Predictions of a model fitted to DFT (not first-principles results).

Mg5Ag2SnBi3Pd4Rh2 (Pm) | ML-r²SCAN | interband ε2 (3 eV): 12
Tl5Ag2I7Br (P-1) | ML-r²SCAN+rVV10 | Poisson ratio: 0.34